Machine-learning estimates for known or invented materials.

We ran ML-HSE06 on MnO4Rb3 [No. 42] and found that its optical permittivity ε_opt is 2.8. We ran ML-DD-RSH-CAM on substitutional nitrogen on the selenium site in Se2Sn [No. 43] (remark: further charges may be stable) and found that its E(+1/0) - E_VBM is 0.9 eV. When hydrogen at an interstitial site in As3Ca8Ge8N3P9Sb [No. 148] is calculated with an ML model of the study of a defect (r²SCAN, against HSE06's band edges) (remark: further charges may be stable), the defect formation energy E_f (EF at midgap, most favorable chemical potentials) is 1.0 eV. When F5LiMn [No. 2] is calculated with ML-r2SCAN, the shear modulus of elasticity is 23 GPa.